formula  space group  method  calculated density [g cm⁻³]
trigonal Cs4CaSb4Se9  P3m1, no. 156  ML-r²SCAN  4.79